Within ML-r²SCAN+U, Y2Te2Pt2SO14 in P-1 (remark: without LO-TO splitting) is found to have a maximum zone-center phonon frequency (no LO-TO splitting) of 1035 cm-1.

Within ML-DFT (r2SCAN), Nb₄N₅ in contact with β-Ga₂O₃(001) is found to have an interface energy of 0.81 J/m2.